A fitted model's guesses for known or invented materials (not simulated directly):

At the ML-r2SCAN+rVV10 with HSE06 band edges level, Tl(0001) on K-ended KMgF3(001) (cubic perovskite structure) shows a barrier height Φ_Bn of 4.58 eV.
At the ML-r2SCAN+rVV10 with HSE06 band edges level, a palladium(111) coating on 4H-structured silicon carbide (10−10) shows a barrier height Φ_Bn of 1.90 eV.
According to ML-r2SCAN+rVV10 with HSE06 band edges, an iridium(001) coating on corundum-structured indium oxide (01−12) has a barrier height Φ_Bn of 0.01 eV.
According to ML-r2SCAN+rVV10 with HSE06 band edges, a nickel monoaluminide (110) coating on yttrium orthoaluminate (001) has a barrier height Φ_Bn of 3.33 eV.